Surrogate-model predictions

Crystal & Functional & Remark & Work of separation [J/m²] \\
\hline
P42/mnm V8N(100) on P63/mmc NiAs(10-11) & ML-estimated r2SCAN+rVV10 & - & 4.29 \\
Co$_{2}$MnAl(110) with a Zr$_{2}$Si(001) overlayer & ML-estimated r2SCAN+rVV10 & - & 3.76 \\
Ca(110) with a ZrSi$_{2}$(021) overlayer & ML-estimated r2SCAN+rVV10 & - & 1.99 \\
KMgF$_{3}$(100) with a TiAl(001) overlayer & ML-estimated r2SCAN+rVV10 & this method failed a lab check: work of separation & 1.38 \\